* Cr₃PdS₆ (R3̄): ML-r²SCAN atomization energy per atom 4.01 eV atom⁻¹
* Ga₂Ru₃W (P4/mmm): ML-r²SCAN imaginary part of the relative permittivity at 633 nm 23.6
* NpTl₂O₆ (Fmm2): ML-r²SCAN stiffness coefficient c13 55 GPa
* CrBS₃ (R3̄c), (101̄4)-oriented surface, from the bulk band edges: ML-r2SCAN+U EA 4.97 eV
* C₃H₆BiI₂NSc₂ (C2/c): ML-r2SCAN+rVV10 stiffness coefficient c13 11 GPa
* Ba6PtMg2Zn (R3): ML-r²SCAN A_U 0.268
* TcCu₂Te₃I₃Br₆ (R3̄): ML-r2SCAN+rVV10 K 18 GPa
* RuMoB₂ (P2₁/m): ML-r²SCAN intensity reflection coefficient at 450 nm 54.2 %